Surrogate-model predictions

* sodium chloride (110)/La2TiO5(001) interface: ML-r²SCAN+rVV10 work of separation 0.8 J/m²
* YZn(110)/tantalum phosphide (101) interface: ML-r²SCAN+rVV10 work of separation 3 J/m²
* chromium(110)/anti-anatase-type dimolybdenum nitride (001) stack: ML-r²SCAN+rVV10 (remark: this method has passed no lab check, and failed one on pairs that react) work of separation 4 J/m²
* Fm-3m Co2MnSi(111) on Pnnm OsP2(010): ML-r²SCAN+rVV10 (remark: this method failed a lab check: work of separation) work of separation 3.4 J/m²
* P6/mmm ThNi2(0001) on P212121 BaGeO3(001): ML-r²SCAN+rVV10 (remark: this method failed a lab check: work of separation) work of separation 0.9 J/m²
* PtAl(110)/hafnium nitride (100) interface: ML-r²SCAN+rVV10 work of separation 2.6 J/m²
* Imm2 Cu2SnTe3(121) on Pm-3m TiRu(110): ML-r²SCAN+rVV10 work of separation 2.4 J/m²
* Ti8C5(01-12)/tantalum phosphide (001) interface: ML-r²SCAN+rVV10 work of separation 3.7 J/m²
* Immm Sr2PdO3(001) on P-1 HfZrO4(110) [baddeleyite (110)]: ML-r²SCAN+rVV10 work of separation 1.2 J/m²
* KHoS2(0001)/tetragonal lead titanate (100) interface: ML-r²SCAN+rVV10 work of separation 0.5 J/m²
* platinum digermanide (101)/yttrium dihydride (111) interface: ML-r²SCAN+rVV10 work of separation 2.1 J/m²
* barium fluoride (110)/bismuth indate (010) interface: ML-r²SCAN+rVV10 work of separation 0.8 J/m²
* Pnma ZrGe(010) on Ibam Ba2ZnBi2(011): ML-r²SCAN+rVV10 (remark: this method failed a lab check: work of separation) work of separation 1.3 J/m²
* TbMg(100)/strontium tungstate (001) interface: ML-r²SCAN+rVV10 (remark: this method failed a lab check: work of separation) work of separation 2.5 J/m²
* Pd3Sn(100)/CuAu(001) interface: ML-r²SCAN+rVV10 work of separation 4.4 J/m²
* hexagonal zinc sulfide (0001)A [4H polytype]/germanium selenide (100) interface: ML-r²SCAN+rVV10 work of separation 0.3 J/m²